- CaCu9Zn4 [I4/mcm, #140]: ML-r2SCAN meta-GGA bulk modulus 115 GPa
- film of La2Si2O7(001) (P21/c) on Ba3As2O8(01-12) (R-3m), coincidence cell 2: ML-r2SCAN+rVV10 (remark: this method failed a lab check) work of separation 1.19 J/m²